Estimated by a model fitted to DFT

crystal; system; functional; pair binding energy for Ca_Si× + Ni_i• ⇌ (Ca_Si–Ni_i)• (positive means attraction) [eV]
sinoite (Si2N2O); Ni–Ca complex (Ni_i–Ca_Si); estimated hybrid DFT (HSE06); 1.74